All values below are estimates from a machine-learned model of what the named method would give, not calculations or measurements. Some random noise has been added.

Estimated HSE06 | the vacancy-dopant cluster AsSbV in diamond cubic silicon (Fd3̄m) (remark: all defects neutral) | overall binding energy | 3.39 eV
The estimated HSE06 prediction for the Eb (positive if bound) for neutral pair from neutral constituents of a gold–copper defect pair (Au_{Ga}–Cuᵢ) in GaAs (gallium arsenide) is about 1.1 eV.
Estimated binding energy (positive if they attract) (between neutral defects) for a C–S defect pair (C<sub>O</sub>–S<sub>O</sub>) in cubic yttria (Ia-3, #206) (estimated HSE06): 1.67 eV.
For the pair binding energy (energy cost of separating the pair) for neutral pair from neutral constituents for a vacancy of O next to Fe on Y's site in cubic Y2O3 (Ia-3), the estimated HSE06 value is 1.8 eV.
If you need the solute segregation energy (energy with the dopant at its preferred interface site less that with it in the semiconductor) for the YIr2/Ge (110) heterointerface hosting an extra manganese atom between lattice sites (remark: an idealized interface), estimated r²SCAN gives -1.9 eV.
Estimated r²SCAN+rVV10 | the W (110)/TaN (10-10) (tungsten carbide type) interface after the addition of hydrogen at 1/4 monolayer coverage (remark: this method has passed no lab check, and failed one on pairs that react) | film-substrate work of separation (including relaxation, with the impurity remaining on the surface where it is more stable) | 2.76 J/m2
The short answer is that the estimated HSE06 E_bind for neutral pair from neutral constituents (positive = bound) for the P_O–Ag_i pair in cuprite (Cu2O) is 2.2 eV.
The entry for a film of Na (110) on rock salt-structured BaO (001) with a sheet density of 1.1e15 carbon atoms per cm² at the interface (remark: not checked against measurements) records the estimated r²SCAN relaxed adhesion energy (work per area to split the interface, minimized over which surface keeps the impurity) as about 0.0 J/m2.
For an Al–H defect pair (Al<sub>i</sub>–H<sub>i</sub>) in θ-alumina, we find the estimated HSE06 E<sub>b</sub> (positive means attraction) for neutral defects to be 2.1 eV.
If estimated r²SCAN is used for Ni (001)/rock salt-structured LiF (110) with hydrogen at a coverage of 0.41 ML between film and substrate (remark: not checked against measurements), the resulting work of separation (relaxed separated slabs minus the joined interface, per unit area, with the impurity on its preferred side) is 0.4 J/m2.
For rock salt-structured HfN (110) coated with W (110), with chlorine at a coverage of 0.67 ML at the boundary (remark: this method has passed no lab check, and failed one on pairs that react), estimated r²SCAN+rVV10 gives the interfacial work of separation as 1.43 J/m2.
Checked the estimated r²SCAN film-substrate work of separation (including relaxation, with the impurity remaining on the surface where it is more stable) for In (101) on β-YF3-structured YF3 (010) with 4.5 atoms/nm² of sulfur where the two meet (remark: not checked against measurements) and got 0.2 J/m2.
Estimated r²SCAN predicts the energy of segregation (dopant at the optimal interface site minus dopant in the semiconductor) for an interface between amorphous TiO2 and Ge (100) containing an interstitial hafnium atom (remark: an idealized interface; a learned potential made the glass) to be -5.4 eV.
If estimated HSE06 is used for Sb on Sn's site next to Te on O's site in alpha-SnO (P4/nmm), the resulting binding energy of the complex for neutral pair from neutral constituents (positive = bound) is about 0.06 eV.
Estimated r²SCAN+rVV10 predicts the interfacial work of separation (both surfaces relaxed, impurity retained by the one that binds it more strongly) for CoAl (110) deposited over magnesium at a dose of 3.5e14 cm^-2 on B-terminated aluminium diboride-structured ScB2 (0001) (remark: this method has passed no lab check, and failed one on pairs that react) to be about 1.4 J/m2.
System: Sc on Si's site next to interstitial Na in diamond cubic Si (Fd-3m); functional: estimated HSE06; binding energy (neutral defects, > 0 is attractive): 1.7 eV.
If you need the work of separation (relaxed separated slabs minus the joined interface, per unit area, with the impurity on its preferred side) for B-type pentoxide-structured Nb2O5 (110) covered first with sulfur impurities at 5.4e14 cm⁻² and then with Ir (111) (remark: this method failed a lab check: a work of adhesion's change between two substrates), estimated r²SCAN+rVV10 gives 0.48 J/m2.
Estimated HSE06 predicts the complex binding energy (positive if bound) for neutral defects for a vacancy of Si next to W on Si's site in zinc-blende SiGe (F-43m, an ordered alloy) to be 2.46 eV.
